orthorhombic H₄O₅Se (space group P2₁2₁2₁) by ML-r2SCAN meta-GGA => electronic band gap at the r2SCAN level without SOC 4.5 eV